Estimated by a model fitted to DFT

{"compound": "Sc3InN (100) (Pm-3m)/NbN (100) (Fm-3m) interface", "method": "estimated r²SCAN+rVV10", "work of separation [J/m²]": 3.91}
{"compound": "NbAu2 (10-10) (P6/mmm)/YbIn (111) (Pm-3m) interface", "method": "estimated r²SCAN+rVV10", "work of separation [J/m²]": 3.17}
{"compound": "Ta5B6 (010) (Cmmm)/Bi2MgO6 (100) (P42/mnm) interface", "method": "estimated r²SCAN+rVV10", "remark": "this method failed a lab check: work of separation", "work of separation [J/m²]": 4.48}
{"compound": "P-6m2 WC(10-10) on P21/c XeF4(10-2)", "method": "estimated r²SCAN+rVV10", "remark": "this method failed a lab check: work of separation", "work of separation [J/m²]": 0.93}
{"compound": "Ni2In3 (0001) (P-3m1)/Si3N4 (10-10) (P63/m) interface", "method": "estimated r²SCAN+rVV10", "remark": "this method failed a lab check: work of separation", "work of separation [J/m²]": 2.01}
{"compound": "Ta2Si (112) (I4/mcm)/MgMoN2 (10-10) (P63/mmc) interface", "method": "estimated r²SCAN+rVV10", "remark": "this method failed a lab check: work of separation", "work of separation [J/m²]": 2.78}
{"compound": "Pmn21 Cu2CdSiS4(010) on P6/mmm Li3N(11-20)", "method": "estimated r²SCAN+rVV10", "work of separation [J/m²]": 1.57}
{"compound": "Pnma HfSi(210) on C2/m Ta2Te3(20-1)", "method": "estimated r²SCAN+rVV10", "work of separation [J/m²]": 0.73}
{"compound": "I4/mcm Nb5Ge3(110) on Fd-3m C(110)", "method": "estimated r²SCAN+rVV10", "remark": "this method failed a lab check: work of separation", "work of separation [J/m²]": 5.23}
{"compound": "film of Li (110) on C-ended antiperovskite-type Ti3AlC (111)", "method": "estimated r²SCAN+rVV10", "remark": "this method has passed no lab check, and failed one on pairs that react", "work of separation [J/m²]": 2.39}
{"compound": "Im-3m Ta(110) on R-3m SrZrN2(10-14)", "method": "estimated r²SCAN+rVV10", "remark": "this method failed a lab check: work of separation", "work of separation [J/m²]": 1.93}
{"compound": "Pm-3m Pd3Sn(100) on P63/mmc CrSb(10-10)", "method": "estimated r²SCAN+rVV10", "work of separation [J/m²]": 2.64}
{"compound": "Li3P (10-10) (P63/mmc)/BaH2 (100) (Pnma) interface", "method": "estimated r²SCAN+rVV10", "work of separation [J/m²]": 0.64}
{"compound": "P63/mmc Cr2AlC(0001) on Pnma GeS(100)", "method": "estimated r²SCAN+rVV10", "remark": "this method failed a lab check: work of separation", "work of separation [J/m²]": 2.66}
{"compound": "I4/mmm Mn2Au(103) on I-42d MgGeP2(110)", "method": "estimated r²SCAN+rVV10", "remark": "this method failed a lab check: work of separation", "work of separation [J/m²]": 1.98}
{"compound": "Ir2P (110) (Fm-3m)/SrMg2As2 (0001) (P-3m1) interface", "method": "estimated r²SCAN+rVV10", "remark": "this method failed a lab check: work of separation", "work of separation [J/m²]": 1.87}
{"compound": "P63/mmc Ru(0001) on P-421c Pd4S(110)", "method": "estimated r²SCAN+rVV10", "work of separation [J/m²]": 4.22}
{"compound": "YCrO3 (001) (Pnma)/ScPtSb (110) (F-43m) interface", "method": "estimated r²SCAN+rVV10", "work of separation [J/m²]": 1.8}
{"compound": "TiN(001) on V-ended V3Si(001) (A15 structure)", "method": "estimated r²SCAN+rVV10", "remark": "this method has passed no lab check, and failed one on pairs that react", "work of separation [J/m²]": 2.79}
{"compound": "SnO2 (110) (P42/mnm)/CaBr2 (010) (Pnnm) interface", "method": "estimated r²SCAN+rVV10", "work of separation [J/m²]": 1.19}
{"compound": "film of K (110) on ζ-Fe2N-type V2C (110)", "method": "estimated r²SCAN+rVV10", "remark": "this method has passed no lab check, and failed one on pairs that react", "work of separation [J/m²]": 1.02}
{"compound": "film of Ni (001) on γ-LiAlO2-type LiAlO2 (100)", "method": "estimated r²SCAN+rVV10", "remark": "this method failed a lab check: a work of adhesion's change between two substrates", "work of separation [J/m²]": 0.96}
{"compound": "HfTe2 (0001) (P-3m1)/LaMg3 (111) (Fm-3m) interface", "method": "estimated r²SCAN+rVV10", "work of separation [J/m²]": 1.23}
{"compound": "Sc5Si3 (0001) (P63/mcm)/Ni3N (0001) (P6322) interface", "method": "estimated r²SCAN+rVV10", "work of separation [J/m²]": 3.93}
{"compound": "RuO2 (100) (P42/mnm)/V2B3 (010) (Cmcm) interface", "method": "estimated r²SCAN+rVV10", "work of separation [J/m²]": 5.11}
{"compound": "Fd-3m YIr2(100) on Fm-3m ThN(100)", "method": "estimated r²SCAN+rVV10", "work of separation [J/m²]": 3.19}
{"compound": "Fd-3m Fe3O4(110) on F-43m ZnSe(110)", "method": "estimated r²SCAN+rVV10", "remark": "this method failed a lab check: work of separation", "work of separation [J/m²]": 0.9}
{"compound": "Ag (100) (Fm-3m)/Cu3TaTe4 (110) (P-43m) interface", "method": "estimated r²SCAN+rVV10", "remark": "this method failed a lab check: work of separation", "work of separation [J/m²]": 0.84}
{"compound": "P-31c Ti3O(10-10) on P2/c InTaO4(010)", "method": "estimated r²SCAN+rVV10", "remark": "this method failed a lab check: work of separation", "work of separation [J/m²]": 3.31}
{"compound": "CoSi2 (110) (Fm-3m)/CdP2 (110) (Pna21) interface", "method": "estimated r²SCAN+rVV10", "remark": "this method failed a lab check: work of separation", "work of separation [J/m²]": 1.55}
{"compound": "YSi (001) (Cmcm)/ZrOS (110) (P213) interface", "method": "estimated r²SCAN+rVV10", "remark": "this method failed a lab check: work of separation", "work of separation [J/m²]": 1.32}
{"compound": "P4/mbm Mo3B2(110) on Im-3m Li(110)", "method": "estimated r²SCAN+rVV10", "work of separation [J/m²]": 2.83}